Machine-learning estimates, not calculations

## Fd-3m LiZn(110) on Imma MgB7(011)
surrogate r²SCAN+rVV10 results
remark: this method failed a lab check: work of separation
ideal work of separation (W_sep): 2.6 J m-2

## P2_1/m HfSe3(001)/P6_3mc ZnO(11-20)
surrogate r²SCAN+rVV10 results
ideal work of separation (W_sep): 0.4 J m-2

## Pm-3m AuZn(100)/R-3m RbLaS2(10-14)
surrogate r²SCAN+rVV10 results
remark: this method failed a lab check: work of separation
ideal work of separation (W_sep): 0.8 J m-2

## P63/mmc Zr3Al3C5(0001) on Cmmm BiTi8O7(010)
surrogate r²SCAN+rVV10 results
ideal work of separation (W_sep): 2.1 J m-2

## P-3m1 Ta2C(01-11)/Pnma Sn2S3(101)
surrogate r²SCAN+rVV10 results
remark: this method failed a lab check: work of separation
ideal work of separation (W_sep): 1.6 J m-2

## Rh(111)/PdSi(011) interface
surrogate r²SCAN+rVV10 results
remark: this method has passed no lab check, and failed one on pairs that react
separation work: 3.9 J m-2

## Cmce CoGe2(201) on P4/nmm ZrSiSe(001)
surrogate r²SCAN+rVV10 results
ideal work of separation (W_sep): 0.5 J m-2

## Im-3m Li(111)/P-3m1 CaI2(0001)
surrogate r²SCAN+rVV10 results
remark: this method failed a lab check: work of separation
ideal work of separation (W_sep): 0.2 J m-2